Machine-learning estimates, not calculations

| Formula | Space group | System | Functional | Remark | Result |
|---|---|---|---|---|---|
| wurtzite GaN | - | Mo_Ga substitutional defect paired with a vacancy on the Ga sublattice at nearest-neighbour distance | ML-HSE06 | shallow levels aren't counted | -1/-2 thermodynamic level (from VBM) 2.69 eV |
| tetragonal SrTiO3 | I4/mcm | nearest-neighbour pair of Hf at a site normally held by Ti and the Ni_Sr substitutional defect | ML-HSE06 | shallow levels aren't counted | +1/0 level relative to the VBM 0.43 eV |
| α-quartz SiO2 | - | B_Si-Cu_i pair | surrogate HSE06 | shallow levels aren't counted | transition level above valence band (0/-2) 6.86 eV |
| hexagonal La2O3 | P-3m1 | Hf_La substitution beside Ga on the O site | ML-HSE06 | shallow levels aren't counted | transition level above valence band (+2/+1) 2.93 eV |
| wurtzite AlN | P63mc | nearest-neighbour configuration of one Ni atom in place of a host Al atom and Na substituting for Al | ML-estimated HSE06 | shallow levels aren't counted | ε(0/-1) − E_V 1.25 eV |
| α-Al2O3 | - | Ca_Al-Li_i complex | estimated HSE06 | shallow levels aren't counted | transition level above valence band (+2/+1) 0.36 eV |
| β-Ga2O3 | - | Mo_Ga-Zr_Ga complex | ML-estimated HSE06 | shallow levels aren't counted | +3/+2 charge-state transition energy above the VBM 1.7 eV |
| cubic Sc2O3 | - | complex of interstitial copper and an extra, interstitial hydrogen atom | ML-HSE06 | shallow levels aren't counted | thermodynamic +4/+3 level above the valence band 0.16 eV |
| ZnTe | F-43m | nearest-neighbour pair of substitutional W on the Zn site and O occupying one Te site | ML-HSE06 | shallow levels aren't counted | ε(+2/+1) − E_V 0.51 eV |
| 4H-SiC | - | interstitial H next to interstitial Li | estimated HSE06 | shallow levels aren't counted | transition level above valence band (+2/0) 1.22 eV |
| crystalline InGaZnO4, with Ga and Zn ordered in rows | - | Al substituting for Zn next to an extra, interstitial Co atom | surrogate HSE06 | shallow levels aren't counted | thermodynamic +3/+2 level above the valence band 1.47 eV |
| h-BN | - | complex of carbon replacing a nitrogen atom and a copper atom occupying a boron site | surrogate HSE06 | shallow levels aren't counted | (-2/-3) level measured from the valence band maximum 4.97 eV |
| m-HfO2 | - | Cu_i-Na_i pair | ML-HSE06 | shallow levels aren't counted | thermodynamic charge transition level (-1/-2) from the valence band 5.67 eV |
| quartz-type GeO2 | - | Sc replacing a Ge atom paired with interstitial N | ML-HSE06 | shallow levels aren't counted | energy of the 0/-1 transition above the valence band top 3.65 eV |
| bixbyite In2O3 | Ia-3 | nearest-neighbour pair of an extra H atom between lattice sites and one Ga atom in place of a host O atom | surrogate HSE06 | shallow levels aren't counted | thermodynamic charge transition level (+2/0) from the valence band 1.79 eV |
| hafnon, HfSiO4 | - | complex of Be in place of one Hf atom and a Ti atom occupying a Si site | ML-estimated HSE06 | shallow levels aren't counted | ε(+1/0) − E_V 0.6 eV |
| β-Si3N4 | - | C occupying one Si site and Y at a site normally held by Si on neighbouring sites | surrogate HSE06 | shallow levels aren't counted | transition level above valence band (-2/-3) 4.72 eV |
| Hf0.5Zr0.5O2 in hafnia's polar orthorhombic form, with Hf and Zr in alternate (001) planes | - | nearest-neighbor pair of a Be atom at an interstitial site and Y on the Hf site | ML-HSE06 | shallow levels aren't counted | ε(-1/-3) above the valence band maximum 5.4 eV |
| monoclinic ZrO2 | - | complex of silicon on the zirconium site and a nickel interstitial | ML-HSE06 | shallow levels aren't counted | ε(+3/+2) above the valence band maximum 1.07 eV |
| zinc-blende GaP | - | P vacancy beside a Nb atom occupying a Ga site | estimated HSE06 | shallow levels aren't counted | energy of the +2/+1 transition above the valence band top 0.42 eV |
| bulk 2H-MoS2 | - | In_Mo-Ni_i pair | estimated HSE06 | shallow levels aren't counted | (0/-1) level measured from the valence band maximum 0.07 eV |
| zinc-blende SiGe | - | hafnium atom occupying a silicon site paired with a nickel atom occupying a germanium site, an ordered alloy | ML-predicted HSE06 | shallow levels aren't counted | transition level above valence band (+1/0) 0.03 eV |
| zinc-blende InP | - | phosphorus vacancy next to interstitial copper | surrogate HSE06 | shallow levels aren't counted | energy of the +2/0 transition above the valence band top 0.8 eV |
| silicon | - | Cu_i-Cu_i pair | estimated HSE06 | shallow levels aren't counted | transition level for +1/0 relative to the VBM 0.67 eV |